These calculated values have been blurred a little, so none is exact.

With approximate r2SCAN, the upper bound on the migration barrier (within the (1 0 0) plane) for diffusion of the Ge_{Zr}-V_{Zr} complex in monoclinic zirconia (P2₁/c, No. 14, charge state -4) is 2.73 eV.
For interstitial H (Hᵢ) diffusion in tetragonal tin monoxide (P4/nmm, No. 129, charge state +1), approximate r2SCAN gives the upper bound on the migration barrier (in all three dimensions) as 0.66 eV.
The approximate r2SCAN result for the upper bound on the migration barrier (in all three dimensions) of Pt migration by the interstitial mechanism in Al2O3 (C2/m, θ-phase, charge 0) is 3.90 eV.
Approximate r2SCAN predicts the upper bound on the migration barrier (in all three dimensions) for interstitial Br (Brᵢ) diffusion in α-quartz germanium dioxide (P3₁21, No. 152, charge state +1) to be about 1.8 eV.
Within approximate r2SCAN, the upper bound on the migration barrier (in all three dimensions) for interstitial Mn (Mnᵢ) diffusion in monoclinic hafnium oxide (P2₁/c, No. 14, charge state +2, unpaired electrons: 3) (remark: If the spin changes on the way, to 5 unpaired electrons, the barrier in r2SCAN could be as low as 2.97 eV; If the spin changes on the way, to 5 unpaired electrons, the barrier in HSE06 could be as low as 2.69 eV) comes to about 3.48 eV.
The approximate r2SCAN result for the upper bound on the migration barrier (within the (1 0 0) plane) of interstitial Ni (Niᵢ) diffusion in orthorhombic disilicon dinitride oxide (Cmc2₁, No. 36, charge state +1, unpaired electrons: 1) is about 2.98 eV.
For interstitial Au (Auᵢ) diffusion in tetragonal tin monoxide (P4/nmm, No. 129, charge state +1), the upper bound on the migration barrier (in all three dimensions) at the approximate r2SCAN level of theory is about 2.68 eV.
Our approximate r2SCAN estimate of the upper bound on the migration barrier (within the (0 1 0) plane) for interstitial Pd (Pdᵢ) diffusion in ordered ferroelectric HZO (Pc, No. 7, charge state 0) is 0.85 eV.
With the approximate r2SCAN functional, the upper bound on the migration barrier (in all three dimensions) for interstitial Ar (Arᵢ) diffusion in ordered ferroelectric HZO (Pc, No. 7, charge state 0) (remark: r2SCAN's barrier changed by -0.35 eV from the smaller supercell to the larger, so it may not be converged in the cell's size) works out to about 2.58 eV.
The upper bound on the migration barrier (in all three dimensions) for diffusion of the Co_{Ni}-V_{Ni} complex in orthorhombic nickel monosilicide (Pnma, No. 62), according to approximate r2SCAN, is 3.0 eV.
